Estimates for ideal, clean interfaces

formula  theory  remark  work of separation W_sep [J m⁻²]
PtCoO₂(01-12)/HfSi₂(010)  ML-predicted r2SCAN+rVV10  -  3.4
Nb(110)/BaB₂Se₆(001)  ML-predicted r2SCAN+rVV10  this method failed a lab check: work of separation  2.7
Pnma LaYO3(100) on Ama2 Sr2SnS4(100)  ML-predicted r2SCAN+rVV10  -  0.9
YCuS₂(001)/SnSe₂(0001)  ML-predicted r2SCAN+rVV10  -  0.3
HfTe₂(0001)/LiPd(10-11)  ML-predicted r2SCAN+rVV10  -  1.1
Hf₃AlN(001)/MgB₄(001)  ML-predicted r2SCAN+rVV10  this method failed a lab check: work of separation  3.9
Cs(110)/Mg(10-10)  ML-predicted r2SCAN+rVV10  -  0.6
W₂B(001)/Hf₅Ge₃(10-10)  ML-predicted r2SCAN+rVV10  -  4.9
NbB(001)/BiFeO₃(11-20)  ML-predicted r2SCAN+rVV10  this method failed a lab check: work of separation  3
Ni₃Sn₄(001)/V₃B₂(110)  ML-predicted r2SCAN+rVV10  -  3.7
Ir(110)/CaCd₂As₂(0001)  ML-predicted r2SCAN+rVV10  this method failed a lab check: work of separation  2.7
Pm-3m HfIr3(111) on Fd-3m NdPt2(111)  ML-predicted r2SCAN+rVV10  -  4.1
PtIn₂(110)/CuSe₂(010)  ML-predicted r2SCAN+rVV10  -  1.2
Sb₂Te(0001)/c-BN(100)  ML-predicted r2SCAN+rVV10  this method failed a lab check: work of separation  0.6
DyH₂(110)/ZrW₂(110)  ML-predicted r2SCAN+rVV10  -  2.9
Pm-3m SrTl(100) on Cmcm ScGe2(021)  ML-predicted r2SCAN+rVV10  -  1.9
Fd-3m ZnAl2S4(110) on Pnma ScAlO3(100)  ML-predicted r2SCAN+rVV10  -  1
BaZrO₃(110)/CuInSe₂(101)  ML-predicted r2SCAN+rVV10  -  0.7
TaS₂(0001)/MgB₇(001)  ML-predicted r2SCAN+rVV10  this method failed a lab check: work of separation  1.4
K₃Bi(0001)/CuInS₂(101)  ML-predicted r2SCAN+rVV10  -  0.8
Ag(100)/Rb₂Se₃(010)  ML-predicted r2SCAN+rVV10  this method failed a lab check: work of separation  0.5
MnIr(112)/TmIn₃(110)  ML-predicted r2SCAN+rVV10  -  3
SrRuO₃(010)/NbPd₃(001)  ML-predicted r2SCAN+rVV10  -  4.3
SrZn₂As₂(10-11)/LaOCl(001)  ML-predicted r2SCAN+rVV10  -  0.4